To the reader: each result here is what a machine-learned model estimates the named functional would give, not a calculation or measurement. Some random noise has been added.

The ML-predicted DFT-r2SCAN dopant segregation energy (positive if the dopant prefers the semiconductor interior to every interface site) for one Sc atom in an interstitial position at an interface site in the La/SiGe (110) stack (remark: an idealized interface) is about -1.88 eV.
The value we adopt for the ML-predicted DFT-r2SCAN dopant segregation energy of the NiGa (CsCl type)/Ge (001) heterointerface hosting substitutional B on the Ge site (remark: an idealized interface) is -0.6 eV.
The short answer is that the ML-predicted DFT-r2SCAN segregation energy (energy change on moving the dopant from inside the semiconductor to its most stable interface site) for Be substituting for Si at the junction of ScZn12 and Si (111) (remark: an idealized interface) is about -2.1 eV.
As for a substitutional Be atom located at the Si (110)/Ni3Ge boundary (remark: an idealized interface), the best-site segregation energy with ML-predicted DFT-r2SCAN comes out at -1.83 eV.
We consider one Nb atom in an interstitial position sitting between the ZrC film and the SiGe (001) surface (remark: an idealized interface), for which the ML-predicted DFT-r2SCAN dopant segregation energy (positive if the dopant prefers the semiconductor interior to every interface site) is about -1.3 eV.
